Machine-learning estimates, not calculations

monoclinic HfO₂ in P2₁/c, Cuᵢ–Va_Hf complex | ML-HSE06 (remark: shallow levels aren't counted) | (+1/-1) CTL above the VBM: 1.42 eV
α-Al2O3 in R-3c, La on Al's site next to interstitial Li | ML-estimated HSE06 | E_bind for EF at midgap (energy cost of separating the pair): 0.21 eV